Machine-learning estimates, not calculations

[ML-hybrid DFT (HSE06)] anatase (TiO2), complex of Nb substituting for Ti and Li substituting for Ti (remark: shallow levels aren't counted): transition level ε(2+/+) measured from the VBM = 0.93 eV
[ML-hybrid DFT (HSE06)] ZB GaAs, complex of a Li interstitial defect and S substituting for As (remark: shallow levels aren't counted): transition level ε(2+/0) measured from the VBM = 1.14 eV
[ML-predicted hybrid DFT (HSE06)] 4H-SiC, complex of the Si vacancy and Sb substituting for Si: association energy for neutral defects (energy released on pairing) = 2.6 eV
[ML-hybrid DFT (HSE06)] Y3Al5O12 (Ia-3d), In migration by the interstitial mechanism, garnet, charge +1: migration barrier = 0.83 eV